# Values estimated by a neural network (not first-principles results)

ML-r²SCAN+U+rVV10 gives Cd1 Cu1 S4 V1 (Cmcm, no. 63) a G-modulus of 20.4 GPa.
ML-r2SCAN meta-GGA gives O7 Pb2 Ta2 (C2, no. 5) a G-modulus of 59 GPa.
ML-r²SCAN+rVV10 predicts that Ag4 S5 Se1 Te2 (Amm2, no. 38) has a G-modulus of 9.9 GPa.
ML-r2SCAN meta-GGA predicts that Y2ThC2 (P-3m1) has a G-modulus of 32.5 GPa.
ML-r2SCAN meta-GGA predicts that Al4 Cu1 Ge2 La1 (R-3m, no. 166) has a G-modulus of 57 GPa.
ML-r2SCAN meta-GGA gives Ca2VSi21H10CN33 (P1, no. 1) a G-modulus of 76 GPa.
ML-r2SCAN meta-GGA predicts that P2Mo2O11 (P21212) has a G-modulus of 29.4 GPa.
ML-r2SCAN meta-GGA gives Zr2Al12Cu6Ni17Ir3 (P-3m1) a G-modulus of 72 GPa.
ML-r2SCAN meta-GGA gives Be1 C2 Co2 (P4/mbm, no. 127) a G-modulus of 113 GPa.
ML-r²SCAN+rVV10 gives Ag1 Cl6 Cs2 Sb1 (Fm-3m, no. 225) a G-modulus of 12.4 GPa.
ML-r2SCAN meta-GGA gives Ag1 N1 S2 (R-3m, no. 166) a G-modulus of 8.2 GPa.
ML-r²SCAN+rVV10 gives Cu3 Ge7 Rh3 S18 Te2 (P-1, no. 2) a G-modulus of 26.5 GPa.